crystal; symmetry; case; functional; result
monoclinic ScCu2Ni3Rh3 (1 0 0); No. 5; -; an ML model of the study of adsorption in HSE06+D4 (starting from r2SCAN's structures); adsorption energy of NH3 by HSE06+D4 -1.3 eV
rhombohedral Cs3Ga4PbO9 (10-11); No. 148; -; ML-DFT-r2SCAN; adsorption energy of OH by r2SCAN 0.1 eV
MgZnTe2; P-4m2; (112) surface; ML-RPBE; adsorption energy of O by RPBE 1.0 eV
tetragonal Na4NbO4 (1 0 1); No. 121; -; ML-DFT-r2SCAN; adsorption energy of H by r2SCAN -0.7 eV
tetragonal LiNi4Pt3 (1 1 0); No. 139; -; ML-RPBE; adsorption energy of H by RPBE -0.5 eV
orthorhombic SrAgScS3 (1 1 3); No. 43; -; an ML model of the study of adsorption in HSE06 (starting from r2SCAN+rVV10's structures); adsorption energy of S by HSE06 0.1 eV
rhombohedral Sc2Rh3Al (0001); No. 166; -; ML-DFT-r2SCAN; adsorption energy of H by r2SCAN -0.7 eV
cubic Ni2Zn3Ge (3 1 1); No. 227; -; ML-RPBE; adsorption energy of H by RPBE -0.3 eV
RbPbInTe3; Cmcm; (010) surface; an ML model of the study of adsorption in HSE06 (starting from r2SCAN's structures); adsorption energy of S by HSE06 0.7 eV
Zr4SnSb7; Pm; (100) surface; ML-RPBE; adsorption energy of H by RPBE 0.0 eV
monoclinic Rb4Ir4Pd4Ge3SiAs4 (0 1 0); No. 5; -; an ML model of the study of adsorption in HSE06+D4 (starting from r2SCAN's structures); adsorption energy of CH3 by HSE06+D4 0.8 eV
orthorhombic TiMoN2 (0 1 0); No. 26; -; ML-RPBE; adsorption energy of O by RPBE -0.8 eV
cubic ScAgZnIn (1 1 0); No. 216; -; an ML model of the study of adsorption in HSE06 (starting from r2SCAN's structures); adsorption energy of O by HSE06 -1.8 eV
orthorhombic InSbTe2 (0 1 3); No. 62; -; an ML model of the study of adsorption in HSE06+D4 (starting from r2SCAN+rVV10's structures); adsorption energy of S by HSE06+D4 0.1 eV
rhombohedral SrZrO3 (11-23); No. 148; -; ML-RPBE; adsorption energy of H by RPBE 1.1 eV
Zr2CuGe4; Amm2; (001) surface; ML-RPBE; adsorption energy of H by RPBE 0.0 eV